Predictions of a model fitted to DFT for possibly hypothetical materials:

With ML-RPBE, we obtain for the (001) facet of lanthanum palladium platinum silicide LaPdPtSi [P4/nmm, no. 129] a DFT-RPBE OOH adsorption energy of 1.78 eV.